Typical value at room temperature, ML-estimated static dielectric constant of O15SbSr5Ta3: 44.6